Approximate values from a learned model for possibly hypothetical materials (not simulated directly).

[ML-r2SCAN] tetragonal YGe₂₈Pd₃Rh₁₂ (I4̄, #82): E_f = -0.35 eV per atom
[ML-r2SCAN] Zr6CrSb2 (P-62m): E_f = -0.47 eV per atom
[ML-HSE06] hexagonal Be₃Ga₄N₆ (P6₃/mmc, #194): E_f = -0.59 eV per atom
[ML-r2SCANh] monoclinic AlPO₃ (C2/m, #12): E_f = -2.56 eV per atom
[ML-r2SCAN] Mg3CaAs3 (Amm2): E_f = -0.89 eV per atom
[ML-r2SCAN+rVV10] orthorhombic Bi₂S₂Se (Pnma, #62): E_f = -0.43 eV per atom
[ML-r2SCAN] orthorhombic La₃Zn₄Li₄ (Immm, #71): E_f = -0.19 eV per atom
[ML-r2SCAN+rVV10] monoclinic BaLuYTiO₆ (Pc, #7): E_f = -3.65 eV per atom
[ML-r2SCAN] orthorhombic Ba₂Ag₅In₄ (Fmmm, #69): E_f = -0.29 eV per atom
[ML-r2SCAN] orthorhombic MgCdNiTeO₆ (Cmce, #64): E_f = -1.58 eV per atom
[ML-r2SCAN+rVV10] trigonal Mg₂Ga₂TeS₄ (P3̄m1, #164): E_f = -1.09 eV per atom
[ML-r2SCAN+rVV10] rhombohedral Na₃Sc₃RhO₈ (R3̄m, #166): E_f = -2.68 eV per atom